Crystal & Space group & System & Theory & Remark & Result \\
\hline
Ni$_3$Mg$_9$Pu$_2$Ca$_3$ & P2$_1$/m, #11 & - & ML-DFT (r2SCAN) & - & estimated energy gap 0.00 eV \\
ZnBaOSe & Cmcm, #63 & O vacancy (VO) & an ML model of the study of a defect (r2SCAN+rVV10, against HSE06's band edges) & further charges may be stable & defect formation energy at mid-gap under the most favorable growth conditions 1.33 eV \\
SrAs$_2$O$_4$ (001) surface & Pnma, #62 & from the bulk band edges & ML-hybrid DFT (HSE06) & - & E$_{vac}$ − E$_{VBM}$ 6.29 eV \\
ruthenium(0001) on a La-terminated lanthanum oxyorthosilicate (010) (X1 oxyorthosilicate structure) substrate & - & - & ML-r2SCAN+rVV10 with HSE06 band edges & - & n-type SBH 2.50 eV \\
Sn & I4$_1$/amd, #141 & isolated B solute atom & ML-DFT (r2SCAN) & - & solution energy relative to the elemental solute 2.26 eV \\
Sn in Pd at 800 K & - & - & ML-DFT (r2SCAN) & - & ΔG$_{seg}$ at grain boundaries -0.23 eV \\
WNd$_2$O$_6$ & P2$_1$2$_1$2$_1$, #19 & W vacancy (V$_{W}$) diffusion, ion charge: 2, path: the easiest & ML-HSE06 on a learned potential's paths & - & migration barrier E$_m$ 2.22 eV \\
Ca & Im-3m & dilute Fe solute & ML-DFT (r2SCAN) & - & solution energy relative to the elemental solute 1.30 eV \\